Machine-learning estimates, not calculations

## monoclinic ZrO2, Ge atom occupying a Zr site next to Mo in place of one Zr atom
estimated HSE06 results
binding energy evaluated at the host's own trapped hole's level: 0.01 eV

## β-Ga2O3 (space group C2/m), Ti_Ga-Ni_i pair
ML-estimated HSE06 results
fixed-charge binding energy for Ti_Ga(+1) + Ni_i(+1) → Ti_Ga–Ni_i(+2): -0.48 eV

## HfO2 (space group Pca21), S on O's site next to Sr on Hf's site
estimated HSE06 results
binding energy of the complex formed via S_O(+4) + Sr_Hf(0) → S_O–Sr_Hf(+4): 3.24 eV

## HfZrO4 (space group Pc), 1NN complex of a single Sc atom replacing Zr with the W_Zr substitutional defect, an ordered alloy
surrogate HSE06 results
binding energy (positive if they attract) (Sc_Zr(-1) + W_Zr(-4) → Sc_Zr–W_Zr(-5)): -0.38 eV

## fluorite CeO2, extra, interstitial nitrogen atom paired with an extra, interstitial nitrogen atom
estimated HSE06 results
association energy for N_i(+1) + N_i(+1) → N_i–N_i(+2): 1.37 eV

## wurtzite AlN (space group P63mc), O_i defect next to Li at an interstitial site
ML-HSE06 results
energy released by the reaction Li_i(+1) + O_i(0) → Li_i–O_i(+1): 0.61 eV

## diamond cubic Si (space group Fd-3m), Pd_Si-Ni_i complex
ML-predicted HSE06 results
binding energy (positive if they attract) (Pd_Si(0) + Ni_i(0) → Pd_Si–Ni_i(0)): 0.5 eV

## wurtzite ZnO (space group P63mc), F atom at an interstitial site beside Hf at a Zn site
ML-HSE06 results
complex binding energy with E_F at mid-gap: 1.28 eV